Calculated results with some random noise added

[approximate hybrid DFT (HSE06)] α-quartz SiO2 (space group P3221), B on Si's site next to Hf on Si's site: pairing energy (positive = bound) for (B(Si)-Hf(Si))⁰ from B(Si)⁰ + Hf(Si)⁰ = 0.51 eV
[approximate hybrid DFT (HSE06)] 4H-carborundum, oxygen replacing carbon adjacent to sulfur replacing carbon: pairing energy (positive = bound) for (O(C)-S(C))²⁺ from O(C)⁰ + S(C)²⁺ = 1.06 eV
[approximate hybrid DFT (HSE06)] wurtzite aluminium nitride (space group #186), nitrogen vacancy defect adjacent to the hydrogen interstitial: pairing energy (positive = bound) for (Vac(N)-H(i))⁻ from Vac(N)⁰ + H(i)⁻ = 1.08 eV
[approximate hybrid DFT (HSE06)] cubic gallium(III) arsenide, boron replacing gallium adjacent to a gallium vacancy defect (remark: B_Ga–v_Ga can rearrange into a lower defect; v_Ga can rearrange into a lower defect): pairing energy (positive = bound) for (B(Ga)-Vac(Ga))⁻ from B(Ga)⁰ + Vac(Ga)⁻ = 0.28 eV
[approximate hybrid DFT (HSE06)] monoclinic hafnium dioxide (space group #14), zirconium replacing hafnium adjacent to the lithium interstitial (remark: some electrons of Zr_Hf–Li_i(-1) may be the host's own; some electrons of Li_i(-1) may be the host's own): pairing energy (positive = bound) for EF at the CBM = 0.13 eV
[approximate hybrid DFT (HSE06)] alpha-Al2O3 (space group R-3c), Ga on Al's site next to interstitial H (remark: some electrons of Ga_Al–H_i(-2) may be the host's own): pairing energy (positive = bound) for (Ga(Al)-H(i))²⁻ from Ga(Al)⁻ + H(i)⁻ = 0.56 eV
[approximate hybrid DFT (HSE06)] cubic Y2O3 (space group Ia-3), Ca on Y's site next to Si on Y's site: pairing energy (positive = bound) for (Ca(Y)-Si(Y))⁰ from Ca(Y)⁻ + Si(Y)⁺ = 0.5 eV
[approximate hybrid DFT (HSE06)] α-gallium(III) nitride, oxygen replacing nitrogen adjacent to a native nitrogen interstitial (remark: the host may rearrange around O_N–N_i(+1)): pairing energy (positive = bound) for (O(N)-N(i))⁺ from O(N)⁺ + N(i)⁰ = 0.21 eV